Predictions of a model fitted to DFT for known or invented materials.

crystal	space group	system	theory	result
Ni2PdO4	P-3m1	(0001) surface	ML-RPBE	RPBE ΔE_ads(*Cl) 0.8 eV
La2Bi2In intermetallic	P4/mbm, No. 127	(201) surface	ML-RPBE	RPBE ΔE_ads(*N) -0.4 eV
scandium indium selenide (ScInSe3)	P-1, No. 2	(001) surface	an ML model of the study of adsorption in HSE06 (starting from r2SCAN+rVV10's structures)	adsorption energy E_ads of CO calculated with the HSE06 hybrid functional -0.2 eV
cobalt gallium selenide (Co2GaSe4)	Fd-3m, No. 227	(331) surface	an ML model of the study of adsorption in HSE06 (starting from r2SCAN's structures)	E_ads(H) from HSE06 -0.2 eV
(0001) GeSi8C9 surface	P3m1, No. 156	-	an ML model of the study of adsorption in HSE06+D4 (starting from r2SCAN's structures)	S* adsorption energy ΔE_ads (hybrid DFT, HSE06+D4) -1.9 eV
Ba4In2Bi7Au11 intermetallic	Ibam, No. 72	(011) surface	ML-RPBE	RPBE-calculated adsorption energy E_ads for OH -0.3 eV
Mn4ZnInC2	P-6m2	(20-21) surface	ML-RPBE	RPBE ΔE_ads(*N) -0.1 eV
Hf3Zr3N	Fd-3m	(110) surface	ML-r2SCAN	ΔE_F* (r2SCAN) -3.1 eV
IV3O9	C2/c	(110) surface	ML-r2SCAN	ΔE_H* (r2SCAN) -0.8 eV
(20-1) Ge5S6 surface	C2/m, No. 12	-	ML-RPBE	RPBE ΔE_ads(*H) 0.6 eV
ScNiIn intermetallic	Pmma, No. 51	(100) surface	ML-r2SCAN	ΔE_F* (r2SCAN) -2.6 eV
sodium radium telluride (Na3RaTe3)	P21/c, No. 14	(010) surface	an ML model of the study of adsorption in HSE06+D4 (starting from r2SCAN+rVV10's structures)	CO adsorption energy (HSE06+D4) -0.3 eV
YCrSbO6	P-43n	(110) surface	an ML model of the study of adsorption in HSE06 (starting from r2SCAN's structures)	adsorption energy E_ads of CO calculated with the HSE06 hybrid functional -0.7 eV
CuZn3Ru intermetallic	P21/m, No. 11	(11-1) surface	ML-RPBE	RPBE ΔE_ads(*N) 0.6 eV
Ba2SrYV4 intermetallic	P2/c, No. 13	(010) surface	ML-RPBE	RPBE ΔE_ads(*H) -0.6 eV
calcium indium selenide (CaIn2Se4)	I-4, No. 82	(103) surface	an ML model of the study of adsorption in HSE06 (starting from r2SCAN+rVV10's structures)	E_ads(H) from HSE06 0.5 eV
(100) terbium vanadate surface	I41/amd, No. 141	-	an ML model of the study of adsorption in HSE06 (starting from r2SCAN's structures)	adsorption energy E_ads of NH3 calculated with the HSE06 hybrid functional -0.9 eV
Mg4Ir7Sn6	Im-3m	(211) surface	ML-BEEF-vdW, on RPBE's structures	H adsorption energy (BEEF-vdW) -0.6 eV
(010) AlAg4SbAu16 surface	Imma, No. 74	-	an ML model of the study of adsorption in HSE06 (starting from r2SCAN's structures)	E_ads(H) from HSE06 0.0 eV
strontium tin silicide (Sr2SnSi)	Amm2, No. 38	(111) surface	ML-r2SCAN	ΔE_N* (r2SCAN) -0.7 eV
titanium cobalt boride (TiCo2B)	Pnma, No. 62	(110) surface	ML-RPBE	RPBE ΔE_ads(*H) -0.8 eV
NaGd4S5	Immm	(001) surface	ML-r2SCAN	ΔE_H* (r2SCAN) -0.1 eV
SrPdCuAl5	Imm2	(010) surface	ML-RPBE	RPBE ΔE_ads(*S) -2.0 eV
MgCu3O4	Cm	(010) surface	ML-RPBE	RPBE-calculated adsorption energy E_ads for OOH 3.6 eV